| formula | space group | case | method | remark | result |
|---|---|---|---|---|---|
| amorphous B85H15 (2.102 g/cm3) | - | - | ML-r²SCAN+rVV10 | a learned potential made the glass | per-atom formation energy 0.18 eV/atom |
| amorphous Si0.61Ga0.39O0.865N0.627 | - | - | ML-r²SCAN+rVV10 | a learned potential made the glass | mass per unit volume 3.54 g/cm³ |
| tetragonal RuIrZn intermetallic | No. 107 | neutral vacant Zn site, Zn-rich limit | ML-r2SCAN | - | energy of formation 1.63 eV |
| monoclinic Na2Pd2P2O7F2 | No. 15 | - | ML-PBEsol+U | - | electronic contribution to the dielectric constant 3.33 |
| triclinic scandium gold fluoride (Sc2AuF12) | No. 2 | - | ML-r²SCAN+rVV10 | - | effective hole mass 20.4 m₀ |
| W (110) (Im-3m) on a KYS2 (10-11) (R-3m) substrate | - | - | ML-r²SCAN+rVV10 with HSE06 band edges | this method failed a lab check | electron Schottky barrier 0.66 eV |
| tetragonal lutetium orthotantalate (LuTaO4) | No. 88 | native Ta interstitial | ML-DD-RSH-CAM | further charges may be stable | (+/0) charge transition level above the VBM 5.57 eV |
| triclinic barium gallium rhodium selenide (Ba2GaRhSe5) | No. 2 | Ba-site K | ML-DD-RSH-CAM | further charges may be stable | acceptor ionization energy (0/-) 0.30 eV |
| rhombohedral K6OI4 | No. 167 | - | ML-r2SCAN | - | electron band mass 0.37 m₀ |
| orthorhombic Hf2SiN3 | No. 64 | (100) slab | ML-r2SCAN | - | E_vac − EF 3.45 eV |
| triclinic barium ruthenium molybdenum oxide (Ba12Ru3MoO28) | No. 1 | neutral vacant O site, O-rich limit | ML-r2SCAN | - | energy of formation -0.09 eV |
| I-4 ZnAl2Te4(001) on Cmcm BaZnOS(010) | - | - | ML-r²SCAN+rVV10 with HSE06 band edges | - | valence band offset Ev(ZnAl2Te4) − Ev(BaZnOS) 1.50 eV |
| amorphous 32.5B2O3-47.7ZnO-19.9SiO2 (mol%) | - | - | ML-r²SCAN+rVV10 | a learned potential made the glass | per-atom formation energy -2.32 eV/atom |
| Os (10-10)/1L phosphorene contact | - | - | ML-r²SCAN+rVV10 with HSE06 band edges | this method failed a lab check | electron Schottky barrier 0.59 eV |
| Co (10-10)/1L SnS2 contact | - | - | ML-r²SCAN+rVV10 | - | unrelaxed work of adhesion 5.77 J m⁻² |
| amorphous SiO2/HfO2 with a mixed-oxide dipole layer (50% Lu, 50% Tl) | - | - | ML-r2SCAN | a learned potential made the glass; this method failed a lab check; the HfO2 is largely crystalline | shift in threshold voltage -0.742 V |